All values below are estimates from a machine-learned model of what the named method would give, not calculations or measurements. Some random noise has been added.

Within ML-predicted r2SCAN+rVV10, the work of separation (relaxed separated slabs minus the joined interface, per unit area, with the impurity on its preferred side) for Pt(001) deposited over 0.82 ML of C on PtCoO2(11-20) (delafossite structure) (remark: this method has passed no lab check, and failed one on pairs that react) comes to about 2.6 J/m2.
The ML-predicted r2SCAN functional places the work of separation for the Mg(0001)/W-ended tungsten carbide-type WC(0001) junction incorporating H at a dose of 1.1e15 cm^-2 (remark: not checked against measurements) at 1.6 J/m².
The ML-predicted r2SCAN+rVV10 value of the relaxed work of adhesion for an overlayer of Ir(111) on baddeleyite-type ZrO2(111) with an amount of C equivalent to 0.12 ML at the buried interface (remark: this method failed a lab check: a work of adhesion's change between two substrates) is 1.1 J/m2.
Estimated relaxed separation work (lower of the values for leaving the impurity on the film or on the substrate) for the Au(111)/Mo-ended A15-type Mo3Si(001) interface with F impurities at 7.7e14 cm⁻² (remark: not checked against measurements) (ML-predicted r2SCAN): about 0.3 J/m2.
For the Os(0001)/VB(111) (CrB structure) stack with F at a coverage of 0.44 ML between the layers (remark: this method has passed no lab check, and failed one on pairs that react), we find the ML-predicted r2SCAN+rVV10 relaxed separation work (lower of the values for leaving the impurity on the film or on the substrate) to be 0.7 J/m2.
If you need the relaxed work of adhesion for TiC(110) (rock salt structure) covered first with 8.8 P atoms per square nanometre and then with NiAl(110) (remark: not checked against measurements), ML-predicted r2SCAN gives 1.3 J/m2.
Result for Pb(111)/scheelite-type HfGeO4(112) with O impurities at 8.5e14 cm⁻² between film and substrate (remark: this method failed a lab check: a work of adhesion's change between two substrates), ML-predicted r2SCAN+rVV10 level, relaxed separation energy per unit area: 1.0 J/m².
The table lists the ML-predicted r2SCAN+rVV10 relaxed work of separation for the Nb(110)/N-ended Ta2N(-12-11) (ε-Fe2N structure) boundary decorated with 7.8 atoms of Ti per square nanometre (remark: this method has passed no lab check, and failed one on pairs that react) as 3.6 J/m2.
Question: For an interface holding 11.3 atoms of P per square nanometre between Cd(0001) and molybdenum disilicide-type MoSi2(110) (remark: this method has passed no lab check, and failed one on pairs that react), what is the work of separation after relaxation in ML-predicted r2SCAN+rVV10? Answer: 0.62 J/m2.
With the ML-predicted r2SCAN functional, the relaxed separation work (lower of the values for leaving the impurity on the film or on the substrate) for Sb(0001) deposited over a sheet density of 1.9e14 B atoms per cm² on MoO2(010) (tugarinovite structure) (remark: not checked against measurements) works out to 0.1 J/m2.
The entry for W(110) bonded to rhombohedral trifluoride-type AlF3(01-12) with 2.8 atoms/nm² of N in between (remark: not checked against measurements) records the ML-predicted r2SCAN relaxed separation work as 0.6 J/m2.
The film-substrate work of separation (including relaxation, with the impurity remaining on the surface where it is more stable) for Pd(111) on OsO2(110) (rutile structure) with 1.0e15 H atoms per square centimetre trapped beneath the film (remark: this method has passed no lab check, and failed one on pairs that react), according to ML-predicted r2SCAN+rVV10, is about 1.3 J/m².
We consider Sn(100) bonded to FeB-type TiSi(001) with 1.1e15 atoms/cm² of F in between (remark: not checked against measurements), for which the ML-predicted r2SCAN work of separation is 0.2 J/m2.
In this work, the relaxed adhesion energy (work per area to split the interface, minimized over which surface keeps the impurity) for an interface holding an amount of H equivalent to 1/3 ML between Pd(001) and CrB-type VB(101) (remark: this method has passed no lab check, and failed one on pairs that react) at the ML-predicted r2SCAN+rVV10 level is 4.0 J/m2.
The separation energy per unit area (after relaxation, impurity kept on the side that minimizes the energy) that ML-predicted r2SCAN+rVV10 assigns to Nb(110)/YB-ended aluminium diboride-type YB2(11-21) with a sheet density of 5.2e14 C atoms per cm² between film and substrate (remark: this method has passed no lab check, and failed one on pairs that react) is about 3.5 J/m².
